These calculated values have been blurred a little, so none is exact

According to approximate HSE06, As on Si's site next to N on O's site in low quartz (SiO2) has a fixed-charge binding energy (q = +1) of 0.86 eV.
At the approximate HSE06 level, Si on the Y site in cubic Y2O3 (space group Ia-3) (remark: some electrons of Si_Y(-2) may be the host's own) shows a transition level for -1/-2 relative to the VBM of 5.42 eV.